Machine-learning estimates for possibly hypothetical materials.

| Compound | Space group | System | Theory | Remark | Result |
|---|---|---|---|---|---|
| Nb5Hg3 | I4/mcm | (100) surface | ML-DFT-r2SCAN | - | surface energy 1.66 J/m² |
| La<sub>2</sub>MoO<sub>6</sub> | I4<sub>1</sub>/acd | chlorine at the oxygen position (Cl<sub>O</sub>), in the growth that favours it most | ML-r²SCAN with HSE06 band edges | further charges may be stable | formation energy with Fermi level in mid gap 1.08 eV |